Output of a DFT surrogate for known or invented materials (not first-principles results).

| compound | space group | method | remark | result |
|---|---|---|---|---|
| Sc2Pd8Se | P4/mmm | ML-r2SCAN | - | shear modulus 57 GPa |
| Lu2CoSi | P2/m | ML-r2SCAN | - | plasma frequency 2.35 eV |
| Y4SnTe3 | I4/mmm | ML-r2SCAN+rVV10 | - | shear modulus 36.6 GPa |
| Sr2H2O | Ibam | ML-HSEsol | without LO-TO splitting | top optical phonon 987 cm⁻¹ |
| Li4CuTh3N6 | R-3m | ML-r2SCAN | - | shear modulus 61 GPa |
| BaCd2CuSb6(0001) slab | P-31m | ML-r2SCAN+rVV10 | - | surface energy 0.40 J/m² |
| CaNi2In2(001) slab | I4/mmm | ML-r2SCAN | - | adsorption energy of NH3 by r2SCAN -0.70 eV |
| BaCuF5 | C2/c | ML-HSE06 | - | estimated band gap 3.22 eV |